Formula & Symmetry & Case & Method & Remark & Result \\
\hline
trigonal Ga4IrRh & P-3m1 & - & ML-r²SCAN & without LO-TO splitting & top zone-centre optical mode 246 cm⁻¹ \\
orthorhombic Fr2Be2Al3B3O12 & Pna21 & - & ML-HSE06 & - & predicted bandgap energy 6.23 eV \\
amorphous Ge36Ga13Si7Se44 & - & - & ML-HSE06 & a learned potential made the glass & predicted electronic band gap ignoring tail states 1.85 eV \\
trigonal BaCoTeO6 & P312 & - & ML-r2SCAN and HSE06 & - & ε∞ 4.07 \\
rhombohedral AgRhO2 (10-17) & R-3m & from the bulk band edges & ML-HSE06 & - & ionisation energy 5.88 eV \\
orthorhombic magnesium tetrafluoroborate (Mg(BF4)2) & Cmcm & - & ML-r²SCAN & without LO-TO splitting & top zone-centre optical mode 1204 cm⁻¹ \\
orthorhombic Ba3Sm2Np2O10 & Pmm2 & - & ML-r2SCAN, without spin-orbit coupling, over all directions & - & electron band mass 5.1 m_0 \\
ZnO (10-10) [P63mc]/CaSe (100) [Fm-3m] stack & - & - & ML-r2SCAN+rVV10 with HSE06 band edges & - & Ev(ZnO) - Ev(CaSe) -1.37 eV \\
Y2Ga2Al3 & C2/m & - & ML-r²SCAN & - & free-carrier plasma frequency 4.03 eV \\
tetragonal NiGaF5 (110) & I-42d & - & ML-r2SCAN+U & - & ionisation energy 9.02 eV \\
Ni (111)–1L SnSe interface & - & - & ML-r2SCAN+rVV10 with HSE06 band edges & this method failed a lab check & n-type Schottky barrier height 0.59 eV \\
Li (110) on top of bixbyite-structured Sc2O3 (110) & - & - & ML-r2SCAN+rVV10 & this method failed a lab check & work of interfacial separation per unit area 1.16 J m-2 \\